Machine-learning estimates, not calculations

According to ML-r2SCAN+rVV10, NbN(10-10) [P-6m2] on a PrN(100) [Fm-3m] substrate (remark: this method failed a lab check: work of separation) has a work of separation of 1.44 J/m².
According to ML-r2SCAN+rVV10, Mo(100) [Im-3m] on a PbS(100) [Fm-3m] substrate (remark: this method failed a lab check: work of separation) has a work of separation of 2.88 J/m².
According to ML-r2SCAN+rVV10, Sr-terminated SrHfO3(010) covered by W(110) (remark: this method failed a lab check: a work of adhesion's change between two substrates) has a work of separation of 1.23 J/m².
According to ML-r2SCAN+rVV10, LiNbO3(11−20) covered by CuPd(110) (remark: this method failed a lab check: a work of adhesion's change between two substrates) has a work of separation of 0.94 J/m².